Q: What does ML-DFT-r2SCAN give for Ba₃Cu₄Ga₂ [P2₁/m]?
A: The T_Debye is 172 K.

Task: estimate the ML-r2SCAN+rVV10 result for Ba₂GeYS₄ [P2/m].
Answer: T_Debye 281 K

Task: estimate the ML-DFT-r2SCAN result for Sr₈Mg₆NpGa₂Rh₂ [P4/mmm].
Answer: T_Debye 222 K

Q: What does ML-DFT-r2SCAN give for GeSb4As3 [R3m]?
A: The T_Debye is 191 K.